Crystal & Theory & Remark & Valence band offset ΔE$_{v}$ (positive if lower in β-Al$_{1.5}$In$_{0.5}$O$_{3}$) [eV] \\
\hline
interface of β-AlIn$_{x}$Ga$_{1-x}$O$_{3}$ (x = 0.5) with β-(Al$_{x}$In$_{1-x}$)$_{2}$O$_{3}$ (x = 0.75) on β-Sc$_{0.25}$Lu$_{1.75}$O$_{3}$(001) & an ML model of a dielectric-dependent hybrid with spin–orbit coupling & this method failed a lab check & 0.25 \\